Rough figures, taken from calculations and perturbed at random.

Note on a film of Y3TaO7(110) on GeSb2Te4(0001): work of separation per unit area with approximate r²SCAN+rVV10 is about 0.43 J/m².
Using approximate r²SCAN+rVV10, we find that the work of separation per unit area for a film of SiS2(100) on MgTi2O5(001) is about 0.50 J/m².
The approximate r²SCAN+rVV10 data give the work of separation per unit area for a film of monoclinic Ga2O3(100) on MgSe(100) as 0.95 J/m².
The approximate r²SCAN+rVV10 number for the work of separation per unit area of a film of TiSi(001) on cubic CdSe(110) (remark: this method failed a lab check: work of separation) is about 0.70 J/m².
Within the approximate r²SCAN+rVV10 approximation, the work of separation per unit area for a film of CuSe2(101) on IrO2(110) takes the value 1.52 J/m².
For a film of BaHfN2(001) on Se(10-10), the work of separation per unit area expected from approximate r²SCAN+rVV10 is about 0.5 J/m².
We consider a film of ZnAs(010) on InGaSb2(100) [zincblende (110)], for which the approximate r²SCAN+rVV10 work of separation per unit area is about 1.09 J/m².
If approximate r²SCAN+rVV10 is used for a film of Fe(110) on LaOS(111) (remark: this method failed a lab check: work of separation), the resulting work of separation per unit area is about 1.8 J/m².
Note that the approximate r²SCAN+rVV10 interface separation energy for Sn(100) on thortveitite-structured Y2Si2O7(110) (remark: this method failed a lab check: a work of adhesion's change between two substrates) is 0.71 J/m².
Our approximate r²SCAN+rVV10 estimate of the interface separation energy for Re(0001) on molybdenum disilicide-structured WSi2(101) (remark: this method failed its lab check) is about 4.5 J/m².
The approximate r²SCAN+rVV10 result for the work of separation per unit area of a film of HoHg(110) on HoTl(110) is about 2.3 J/m².
For a film of LaRu2(111) on TeO3(01-12) (remark: this method failed a lab check: work of separation), approximate r²SCAN+rVV10 gives the work of separation per unit area as 4.55 J/m².
The entry for Fm-3m TaC(100) on R-3m CdCN2(11-20) (remark: this method failed a lab check: work of separation) records the approximate r²SCAN+rVV10 work of separation per unit area as about 0.87 J/m².
Density functional theory with approximate r²SCAN+rVV10 puts the work of separation per unit area for a film of LuS(100) on Ti2AlN(0001) at 2.47 J/m².
